Learned estimates of DFT results for known or invented materials

| crystal | space group | theory | formation energy per atom [eV per atom] |
|---|---|---|---|
| MgCdGe | Pnma | ML-r2SCAN | -0.1 |
| Ti2Ta2AlNi3 | P63/mmc | ML-r2SCAN | -0.4 |
| CrSi2Zn6 | C2/m, No. 12 | ML-r2SCAN+U+rVV10 | 0.0 |
| GdHg2IrO6 | C2/m, No. 12 | ML-r2SCAN | -1.3 |
| CsCu2LiO4 | P2/m, No. 10 | ML-r2SCAN+U | -1.1 |
| NbTa4Zr | P-3m1, No. 164 | ML-r2SCAN | 0.1 |
| MnS2Zn | Pmc21, No. 26 | ML-HSE06 | -1.1 |
| BiTiO3 | Pnma | ML-r2SCAN+rVV10 | -2.4 |
| As3CaPt4 | P4/mmm, No. 123 | ML-r2SCAN | -0.5 |
| Al12Ca2Ir7LiZn | P-6, No. 174 | ML-r2SCAN | -0.8 |
| TiSc3Ir4 | Pmmm | ML-r2SCAN | -1.1 |
| BiLi5Te4 | Pmmn, No. 59 | ML-r2SCAN | -0.9 |